ML estimates (not calculations)

Calculations on La₂CdPt₂Zn₃ (Cm) with ML-r²SCAN yield a colour CIELAB (L*) of 78.5.
With ML-r²SCAN, we obtain for LaMg₂Zn₄ (I4/mmm) a colour CIELAB (L*) of 87.2.
With ML-r²SCAN, we obtain for AuAs₂Se (P2/m) a colour CIELAB (L*) of 85.8.
Calculations on Nb12RuAu3 (Pmmm) with ML-r²SCAN yield a colour CIELAB (L*) of 84.9.
Calculations on Co₁₂TePd₇Au (R3m) with ML-r²SCAN yield a colour CIELAB (L*) of 83.0.
Calculations on HfIr6Au (P4/mmm) with ML-r²SCAN yield a colour CIELAB (L*) of 84.9.
Calculations on Pd₃AuZn (C2/m) with ML-r²SCAN yield a colour CIELAB (L*) of 81.4.
Calculations on Pd₂Cu₂Pt (C2/m) with ML-r²SCAN yield a colour CIELAB (L*) of 85.0.
Calculations on ZnPtCuGa (Pmmm) with ML-r²SCAN yield a colour CIELAB (L*) of 79.2.
Calculations on Sc₂In₂Se (R3̄m) with ML-r²SCAN yield a colour CIELAB (L*) of 78.1.
Calculations on IrInSn₂ (Cmcm) with ML-r²SCAN yield a colour CIELAB (L*) of 79.8.
Calculations on BaMn₄Si₂Au (Cmcm) with ML-r²SCAN yield a colour CIELAB (L*) of 74.4.
With ML-r²SCAN, we obtain for SrRhAuGe₂ (P4/nmm) a colour CIELAB (L*) of 80.8.
With ML-r²SCAN, we obtain for Ta₂W₃In (P6₃/mmc) a colour CIELAB (L*) of 79.0.
Calculations on SrCu5Zn2 (R3m) with ML-r²SCAN yield a colour CIELAB (L*) of 88.2.
Calculations on Ni₃In₂Te (P3̄m1) with ML-r²SCAN yield a colour CIELAB (L*) of 75.4.